Neither calculated nor measured, every value below is a machine-learned model's estimate of what the named method would find. Some random noise has been added.

For an extra zinc atom between lattice sites where PdSi meets Ge(001) (remark: an idealized interface), ML-predicted r²SCAN gives the segregation energy (minimum dopant energy over interface sites minus its energy within the semiconductor) as about -2.54 eV.
Modelling the defect in α-Ge made by adding the fluorine interstitial to the vacancy-dopant cluster SV with ML-predicted HSE06, one finds that the trapping energy (energy released when the neutral cluster binds one more neutral interstitial) is 1.9 eV.
When a layer of Sn(100) on a substrate of Ta-ended TaB2(0001) with 0.80 ML of oxygen sandwiched between them (remark: not checked against measurements) is treated with ML-predicted r²SCAN, the relaxed work of separation (impurity left on the energetically preferred surface) is about 0.3 J/m^2.
For Ni_Ge–Sb_Ge in zinc-blende SiGe (modeled as an ordered alloy), ML-predicted HSE06 gives the binding energy (positive if they attract) (between neutral defects) as 1.2 eV.
For reference, the ML-predicted HSE06 sequential binding energy (energy with which the preformed neutral cluster holds one further neutral interstitial) for a single iron interstitial held at a complex of one vacancy and four Se on adjoining lattice sites in α-germanium is 1.2 eV.
